Surrogate-model predictions for known or invented materials.

Formula & Method & Band offset VBM(RuGe) − VBM(BiSe$_{2}$) [eV] \\
\hline
cubic RuGe (110)/monoclinic BiSe$_{2}$ (100) interface & ML-r²SCAN+rVV10 with HSE06 band edges & 0.35 \\